According to ML-r2SCAN with HSE06 band edges, a film of Ti3Cu4 on 4H-SiC(000-1) (remark: this method failed a lab check) has a Schottky barrier to the conduction band of 1.13 eV.
According to ML-r2SCAN with HSE06 band edges, a film of YSn3 on AlGaSb2(001) (remark: this method failed a lab check) has a Schottky barrier to the conduction band of 0.20 eV.
At the ML-r2SCAN with HSE06 band edges level, TiZn2 on Si(001), with segregated Se (remark: this method failed a lab check) shows a Schottky barrier to the conduction band of 0.30 eV.
According to ML-r2SCAN with HSE06 band edges, a film of AuIn2 on AlN(10-10) (remark: this method failed a lab check) has a Schottky barrier to the conduction band of 2.79 eV.